Pt9Sn6Tl4Na6Se20 (Pm) by ML-r2SCAN and r2SCAN+rVV10 => low-frequency dielectric constant 22.2
amorphous Sb96Al4 oxynitride with 85% N by ML-r2SCAN+rVV10 (remark: a learned potential made the glass) => density (d) 5.64 g/cm³
a-SiLaAlOxNy (Si:La:Al = 53:32:15, O:N = 79:21) by an ML model of a learned potential => mass per unit volume 4.07 g/cm³
ScV3O9 (scandium vanadium oxide) (P2_1/m) by ML-r2SCAN+rVV10 => ΔHf -2.77 eV atom⁻¹